Calculated results with some random noise added

Task: estimate the approximate HSE06 hybrid DFT result for La<sub>Hf</sub> in orthorhombic hafnia [Pca2<sub>1</sub>] (remark: the host may rearrange around La_Hf(+1); the host may rearrange around La_Hf(+2)).
Answer: transition level ε(2+/1+) measured from the VBM 0.92 eV